These calculated values have been blurred a little, so none is exact.

Q: What is the approximate r2SCAN work of separation W_sep without relaxation for RhRu on amorphous SiO2 (remark: a learned potential made the glass)? A: 0.75 J m⁻².
With approximate HSE06, the transition level ε(2+/+) measured down from the CBM for C on Si's site next to S on O's site in α-quartz SiO2 (P3221) (remark: C_Si–S_O can rearrange into a lower defect; the host may rearrange around C_Si–S_O(+2)) is 6.86 eV.
For a system consisting of interstitial lithium at the interface of Si₀.₅Ge₀.₅ grown on (001)-oriented germanium (1.55×10¹⁴/cm²) (remark: the alloy is an ordered stand-in), the approximate r2SCAN E(interstitial in Si₀.₅Ge₀.₅ bulk) − E(main interface site) is about -0.11 eV.
For a bilayer with SnSe₂ on top of Bi₂Te₃ (remark: this method failed a lab check: barrier for holes), the barrier height for holes going from the bottom layer to the top layer at the approximate r2SCAN+rVV10 with HSE06 band edges level of theory is 0.38 eV.
